Surrogate-model predictions

formula, theory, remark, result
Cmcm YGe(001) on Fm-3m HgPo(100), ML-estimated r2SCAN+rVV10, -, separation work 1.5 J m⁻²
Ba(110) on V-ended SrVO3(001) (cubic perovskite structure), ML-estimated r2SCAN+rVV10, "this method has passed no lab check, and failed one on pairs that react", ideal work of separation (W_sep) 2.1 J m⁻²
tetragonal CuMnAs(001) on orthorhombic zirconium disilicide (001), ML-estimated r2SCAN+rVV10, -, separation work 3 J m⁻²
Pmc21 ScAlN2(010) [wurtzite (10-10)] on P-4m2 AlInP2(100) [zincblende (110)], ML-estimated r2SCAN+rVV10, -, separation work 1.5 J m⁻²
monoclinic tantalum triselenide (001) on cubic beryllium sulfide (100), ML-estimated r2SCAN+rVV10, this method failed a lab check: work of separation, separation work 0.4 J m⁻²
cubic polonium(100) on orthorhombic aluminum titanate (011), ML-estimated r2SCAN+rVV10, this method failed a lab check: work of separation, separation work 0.3 J m⁻²
cubic niobium nitride (100) on tetragonal thulium oxyiodide (001), ML-estimated r2SCAN+rVV10, this method failed a lab check: work of separation, separation work 0.6 J m⁻²
Cmc21 BaZnF4(110) on Fd-3m C(111), ML-estimated r2SCAN+rVV10, -, separation work 1.2 J m⁻²
trigonal Ti₆O(0001) on cubic potassium telluride (111), ML-estimated r2SCAN+rVV10, this method failed a lab check: work of separation, separation work 0.9 J m⁻²
monoclinic Ni₅Ge₃(100) on orthorhombic Pt₂Ge₃(100), ML-estimated r2SCAN+rVV10, -, separation work 3.1 J m⁻²
CrB-type yttrium monosilicide (010) covered by gold(001), ML-estimated r2SCAN+rVV10, "this method has passed no lab check, and failed one on pairs that react", ideal work of separation (W_sep) 2.6 J m⁻²
I41/amd YSi2(001) on Pm-3m YPt3(110), ML-estimated r2SCAN+rVV10, -, separation work 4.5 J m⁻²